* NaLiFe2Si4O12 [C2]: ML-r2SCAN meta-GGA r2SCAN-calculated ε_inf 3.38